Estimates, from a fitted model

Columns: ML-estimated E_g [eV]; ML-estimated thermal conductivity [W/(cm K)]; ML-estimated modulus of compression [GPa]; ML-estimated formation enthalpy [eV per atom]; ML-estimated volume per atom V₀ [Å³]
BaTiIn10Ag2S19 | 1.67, 0.0109, 51, -0.8, 23.5
Cd4GeS5.98Se0.02Co0.005 | 2.50, 0.0162, 46, -0.68, 23.5
NaSb(TeS3)2 | 1.78, 0.0087, 22, -0.31, 25.7
Zn0.9Ga0.1O | 3.35, 0.154, 140, -1.8, 12.04
P-4 Cd12Ti17(Yb4O29)2 | 3.41, 0.0269, 170, -3.0, 11.83
KTbTe4 | 0.92, 0.0107, 30, -1.1, 34.0
Al4S5 | 2.64, 0.054, 67, -1.2, 18.43
Sr2Cr1.69Cl0.31O6 | 1.57, 0.0170, 67, -2.6, 15.33
Sr3HfZr2O9 | 5.34, 0.0368, 150, -3.7, 13.78
Rb0.92Tl0.08LaSe2 | 2.87, 0.0128, 33, -2.0, 33.6
CsSnCl1.2Br1.8 | 2.15, 0.0061, 18, -1.5, 36.8
K3WO4 | 4.37, 0.0158, 31, -2.2, 18.99
SnV4S8 | 0.24, 0.0203, 77, -1.0, 18.09
K0.94Na0.06F | 10.35, 0.0387, 32, -2.9, 18.91
SiSSe | 2.61, 0.0456, 15, -0.72, 26.3
F-43m Ga0.75B0.25N | 3.93, 0.243, 230, -0.77, 10.01
Cs0.6Tl1.4InAgBr6 | 2.56, 0.00252, 18, -1.0, 32.8
Ti0.4Si0.6O2 | 3.89, 0.062, 100, -3.2, 11.91
La2TaCl11 | 4.19, 0.0076, 25, -2.2, 27.1
P6_3mc Al0.96Ga0.04N | 5.96, 0.55, 210, -1.6, 10.48
Fmm2 Zn2AgAsS4 | 2.28, 0.0089, 56, -0.53, 20.9
Cmc2_1 Ba2YbInSe5 | 1.95, 0.0081, 43, -1.8, 29.4
Ca2GeSe3.97S0.03 | 2.09, 0.0129, 39, -1.4, 27.3
Sr3Zn2(ClO2)2 | 3.67, 0.0218, 72, -2.6, 16.37
AlTa2NO5 | 2.81, 0.0387, 230, -2.8, 10.88
TlPO2 | 3.38, 0.0207, 24, -1.6, 17.85
LiLa2PO6 | 6.13, 0.0324, 120, -3.4, 11.93
Al0.5In1.5S3 | 2.50, 0.0119, 52, -0.9, 22.7
K2CuSi2O6 | 3.19, 0.0321, 59, -2.5, 14.60
Be0.21Zn0.79O | 3.91, 0.140, 150, -2.1, 10.78
Ga1.46In0.54Se3 | 2.25, 0.0105, 39, -0.77, 25.7
Sb10Mn2Se17 | 0.79, 0.0092, 33, -0.33, 26.3